Surrogate-model predictions

crystal, theory, remark, work of separation per unit area [J/m^2]
Fm-3m AgCl(100)/R-3m KSmS2(10-11) junction, ML-r²SCAN+rVV10, -, 0.7
P4/mbm V3B2(100)/Pnma GeSe(100) junction, ML-r²SCAN+rVV10, this method failed a lab check: work of separation, 3.3